ML-r2SCAN+U predicts that HMnAlO4 [Imma] has a conduction-band effective mass of 2.49 mₑ.

ML-r²SCAN predicts that cubic K2TaSbO6 [P23] has a ΔE_f of -2.32 eV atom⁻¹.

ML-r2SCAN+U gives monoclinic KGdCuO3 [P21/m] a modulus of elasticity in shear of 34.4 GPa.

ML-r2SCAN+rVV10 predicts that a film of Pt(111) on Ta2C(0001) (remark: this method failed a lab check) has an interfacial work of separation of 6.13 J m⁻².

ML-r²SCAN gives an isolated Mg solute atom in cubic tantalum [Im-3m] a ΔH_sol (elemental solute reference) of 1.17 eV.

ML-r2SCAN+rVV10 predicts that triclinic Si2Ge3BAs5 [P1] has an average lattice thermal conductivity κ_L at 300 K without isotope scattering (Boltzmann transport equation, r2SCAN) of 25.7 W/(m·K).

an ML model of a dielectric-dependent hybrid + SOC gives the junction between β-(Al0.625Ga0.375)2O3 and β-(Al0.25Ga0.75)2O3, coherently strained to (−201)-oriented β-AlGaO3 (remark: this method failed a lab check) a valence band offset of the first layer with respect to the second layer of -0.27 eV.

ML-r2SCAN+rVV10 predicts that the tetragonal NaGaSe2(001) surface [P-4m2] has a surface energy per unit area of 0.41 J m⁻².

ML-r2SCAN with hybrid band edges predicts that the 4H-SiC–a-N2O5 interface (remark: a learned potential made the glass; this method failed a lab check) has a conduction band offset of the insulator with respect to the semiconductor of 2.10 eV.

ML-r²SCAN gives trigonal CdGaNi7Ge2 [P3m1] an orientation-averaged linear expansion coefficient α(300 K) of 13.8 ppm/°C.

ML-r²SCAN predicts that monoclinic MnCuRe2O10 [P21] has a high-frequency dielectric constant of 4.22.

ML-r2SCAN+rVV10 predicts that a-Bi0.44Y0.36Al0.11Nb0.09O1.59 (remark: a learned potential made the glass) has an E of 70 GPa.